Predictions of a model fitted to DFT for possibly hypothetical materials.

Pnma Ni2Si(100) on F-43m AlAs(110); ML-r2SCAN+rVV10 with HSE06 band edges (remark: this method failed a lab check); n-type Schottky barrier height 1.0 eV
tetragonal PrOCl(001) on a tetragonal InPS4(100) substrate; ML-r2SCAN+rVV10 (remark: this method failed a lab check); work of separation 0.2 J/m^2
half-Heusler ThNiSn(110) on a tetragonal InGaP2(100) [zincblende (110)] substrate; ML-r2SCAN+rVV10 (remark: this method failed a lab check); work of separation 1.9 J/m^2
(110) ordered CdGe0.5Si0.5P2 surface (I-4); ML-RPBE; ΔE_CO* (RPBE) -0.3 eV